amorphous Ir52Al44La4 oxide by ML-r2SCAN+rVV10 (remark: a learned potential made the glass) => Young's modulus (Y) 109 GPa
a-Hf15.4Zr6.5Ge6.8Al5.5O65.8 by ML-r2SCAN+rVV10 (remark: a learned potential made the glass) => Young's modulus (Y) 130 GPa
amorphous Hf52Si41Ta7 oxide by ML-r2SCAN+rVV10 (remark: a learned potential made the glass) => Young's modulus (Y) 98 GPa
a-GeTeSe (atomic ratio Ge:Te:Se = 5:22:73) by ML-r2SCAN+rVV10 (remark: a learned potential made the glass) => Young's modulus (Y) 14 GPa
a-GeTeSe (atomic ratio Ge:Te:Se = 6:19:75) by ML-r2SCAN+rVV10 (remark: a learned potential made the glass) => Young's modulus (Y) 14 GPa
amorphous Ni74Ti15Y11 by ML-r²SCAN (remark: a learned potential made the glass; the modulus is about 15% above a fully relaxed glass's) => Young's modulus (Y) 105 GPa
amorphous Ga43Zn40Se17 oxide by ML-r2SCAN+rVV10 (remark: a learned potential made the glass) => Young's modulus (Y) 85 GPa
amorphous Hf95Zr5 oxynitride with 47% N by ML-r2SCAN+rVV10 (remark: a learned potential made the glass) => Young's modulus (Y) 166 GPa
a-HfH (atomic ratio Hf:H = 41:59, 1.951 g/cc) by ML-r2SCAN+rVV10 (remark: a learned potential made the glass) => Young's modulus (Y) 128 GPa
amorphous Zr75Hf20Ni5 oxide by ML-r2SCAN+rVV10 (remark: a learned potential made the glass) => Young's modulus (Y) 141 GPa
amorphous Y92O8 at 2.285 g/cm³ by ML-r2SCAN+rVV10 (remark: a learned potential made the glass) => Young's modulus (Y) 49 GPa
a-TaCN (atomic ratio Ta:C:N = 51:43:6, 2.310 g/cc) by ML-r2SCAN+rVV10 (remark: a learned potential made the glass) => Young's modulus (Y) 247 GPa
amorphous Ti49Co39Zr12 oxide by ML-r2SCAN+rVV10 (remark: a learned potential made the glass) => Young's modulus (Y) 120 GPa
a-Si30.9B8.7O31.4N29 by ML-r2SCAN+rVV10 (remark: a learned potential made the glass) => Young's modulus (Y) 135 GPa
a-SbPTeO (atomic ratio Sb:P:Te:O = 61:13:19:7) by ML-r2SCAN+rVV10 (remark: a learned potential made the glass) => Young's modulus (Y) 30 GPa
amorphous Hf44Al33Si23 oxynitride with 22% N by ML-r2SCAN+rVV10 (remark: a learned potential made the glass) => Young's modulus (Y) 147 GPa